Please note that all values here are machine-learned estimates of the indicated method's results, not actual calculations or measurements. Some random noise has been added.

Evaluating the relaxed work of adhesion for the Cu(111)/ZrN(110) (rock salt structure) stack with 3.4 atoms of Ti per square nanometre between the layers (remark: this method has passed no lab check, and failed one on pairs that react) with ML-estimated r2SCAN+rVV10 gives 2.82 J/m².
The interfacial dopant segregation energy for a single Te atom replacing Si located at the SiGe(110)/Pt2Si boundary (remark: an idealized interface), according to ML-estimated r2SCAN, is -1.6 eV.
For reference, the ML-estimated HSE06 complex binding energy (sum of the two neutral formation energies minus that of the neutral pair) for an extra Li atom between lattice sites as a nearest neighbour of the Re-on-Si substitution in silicon is 1.6 eV.
We consider Sn(100)/Li2O(111) (antifluorite structure) with 1 ML of Cr between film and substrate (remark: this method failed a lab check: a work of adhesion's change between two substrates), for which the ML-estimated r2SCAN+rVV10 relaxed adhesion energy (work per area to split the interface, minimized over which surface keeps the impurity) is about 0.8 J/m2.
Q: What is the ML-estimated r2SCAN segregation energy (energy change on moving the dopant from inside the semiconductor to its most stable interface site) for a single Zn atom replacing Si at the interface between amorphous Zr0.9Al0.1O1.95 and Si(001) (remark: an idealized interface; a learned potential made the glass)? A: about 0.1 eV.
In the ML-estimated HSE06 description of a monovacancy with two Ga and one Mg substituted in its first shell in silicon, the vacancy-dopant cluster binding energy (amount by which the neutral cluster lies below all its isolated neutral parts) is 5.0 eV.
According to ML-estimated r2SCAN, the interface segregation energy (referenced to the dopant inside the semiconductor, negative if the best interface site attracts it) for an extra H atom between lattice sites at the interface of Tl on SiGe(001) (remark: an idealized interface) equals about -1.0 eV.
For reference, the ML-estimated HSE06 neutral-state binding energy for the 1NN complex of Sc at an interstitial site with In substituting for Hf in hafnon, HfSiO4 is 6.9 eV.
Turning to an empty Al lattice site and Ba at a site normally held by Al side by side in rhombohedral LaAlO3, the ML-estimated HSE06 pair dissociation energy (energy needed to split the neutral pair into isolated neutral defects) amounts to about 0.58 eV.
Checked the ML-estimated HSE06 pair binding energy (energy of the isolated neutral defects minus that of the neutral pair) for C occupying one O site adjacent to the Ti_i defect in monoclinic ZrO2 and got 5.6 eV.
